Surrogate-model predictions

An In atom occupying a Hf site beside Ag substituting for Hf in monoclinic HfO2 was studied in estimated HSE06, where its binding energy (positive if they attract) (Fermi level at mid-gap) equals -0.47 eV.